Approximate values from a learned model.

formula  symmetry  case  theory  remark  result
monolayer α-In2Se3 (tetrahedral In down) on TiN(100)  -  -  ML-r2SCAN+rVV10  -  unrelaxed work of separation 0.6 J/m²
AuCZr₂(202̄3) surface  P6₃/mmc, No. 194  -  ML-r2SCAN  -  surface energy 1.7 J/m²
Ga₂ScY₂  C2/m, No. 12  -  ML-r2SCAN  -  bulk modulus 67 GPa
Al₁₁Be₂FeIrRh₁₂(001) surface  P2₁/m, No. 11  -  ML-r2SCAN  -  surface energy 2.0 J/m²
SbScSe₃  Pnma, No. 62  neutral Vac_Se center, in the selenium-rich limit  ML-r2SCAN+rVV10  -  defect formation energy 2.1 eV
PrCd (100) [Pm3̄m] on a SrHCl (001) [P4/nmm] substrate  -  -  ML-r2SCAN+rVV10 with HSE06 band edges  this method failed a lab check; 4f levels left out  electron barrier 0.5 eV
LiBeSnPN4  I-4  interstitial H  an ML model of the study of a defect (r2SCAN, against HSE06's band edges)  further charges may be stable  defect's formation energy in mid-gap, under the growth that favours it 1.2 eV
TiN(001) on Nb2O5(110) (B-type pentoxide structure)  -  -  ML-r2SCAN+rVV10  this method failed a lab check  work of separation 1.4 J/m²
AuC₂Ta₄Zn  P6̄m2, No. 187  -  ML-HSE06  -  estimated band gap 0.0 eV
NbO(PO4)  I-4m2  -  ML-r2SCAN  -  energy of formation -2.7 eV per atom
CuLiO₃Tl  C222₁, No. 20  -  ML-r2SCAN  -  electronic permittivity by r2SCAN 6.8
Cu₅K₃Nb₂PuSe₁₁  Ama2, No. 40  -  ML-r2SCAN  -  electronic permittivity by r2SCAN 6.6
Mg₄O₃S(112̄0) surface  R3m, No. 160  -  ML-r2SCAN  -  ionization potential 5.3 eV
Cl₆MnRb₂Se  Fm3̄m, No. 225  -  ML-r2SCAN+U+rVV10  -  hole mass 1.2 m_e
O₆Pd₃Ru₃S₁₂Sn₂Ti  P3, No. 143  -  ML-HSE06  -  estimated band gap 0.8 eV
KTa₀.₅Nb₀.₅O₃/K₀.₅Ag₀.₅Nb₀.₇₅Sb₀.₂₅O₃ heterojunction grown on Ba₀.₅Pb₀.₅Hf₀.₇₅Sn₀.₂₅O₃(001)  -  -  an ML model of a dielectric-dependent hybrid with spin–orbit coupling  this method failed a lab check  hole barrier from the first layer into the second 0.0 eV
amorphous Si78Mg22 oxynitride with 9% N  -  -  ML-r2SCAN  a learned potential made the glass  formation energy -2.7 eV/atom
Mo₄O₁₃Tl₂  Fmm2, No. 42  -  ML-HSE06  -  electronic permittivity 4.4
AgAu₆Mg₅Pd₄Zn₉  R3m, No. 160  -  ML-r2SCAN  -  bulk modulus 112 GPa
Ba₂OTe (001) [P4/nmm] deposited on CuSbS₂ (001) [Pnma]  -  -  ML-r2SCAN+rVV10 with HSE06 band edges  -  valence offset (film less substrate) 0.4 eV
ZnTe/In0.25Al0.75As0.5625Sb0.4375 on InP(001)  -  -  ML-HSE06 with spin–orbit coupling  this method failed a lab check  electron barrier from the first layer into the second -0.4 eV
Ca₄Ni₃O₁₀  P2₁/c, No. 14  -  ML-r2SCAN  -  electronic permittivity by r2SCAN 9
Al₃Ga  Pm3̄m, No. 221  -  ML-r2SCAN+rVV10  -  plasma frequency 9.9 eV
Fe2Te3  Cm  -  ML-HSE06  -  estimated band gap 0.1 eV
a-Hf–W–O (29 at.% Hf, 3.2 at.% W and 67.7 at.% O)  -  -  ML-r2SCAN+rVV10  a learned potential made the glass  formation energy -3.5 eV/atom
a-Si–Ti–O–N (21.7 at.% Si, 12.7 at.% Ti, 59 at.% O and 6.6 at.% N)  -  -  ML-HSE06  a learned potential made the glass  estimated gap with tail states 3.6 eV
K₀.₅Na₀.₅TaO₃/SrTiO₃ heterojunction grown on NdScO₃(001)  -  -  an ML model of a dielectric-dependent hybrid with spin–orbit coupling  this method failed a lab check  electron barrier from the first layer into the second -0.1 eV
film of Bi₂TeO₅ (100) [Aem2] on ZnSe (100) [F4̄3m], lattice match 2  -  -  ML-r2SCAN+rVV10  this method failed a lab check  work of separation 0.5 J/m²
amorphous Ga₂Mg₂O₅/1L-MoTe₂ stack  -  -  ML-r2SCAN with hybrid band edges  a learned potential made the glass; this method failed a lab check  electron barrier 1.1 eV
AlCe₆GaN₈S₃  C2/c, No. 15  -  ML-r2SCAN+rVV10  -  shear modulus 63 GPa
Al₃LaSr₂  R3m, No. 160  -  ML-r2SCAN+rVV10  -  energy of formation -0.3 eV per atom
NbSn₂(0001) surface  P6₂22, No. 180  -  ML-r2SCAN  -  surface energy 1.3 J/m²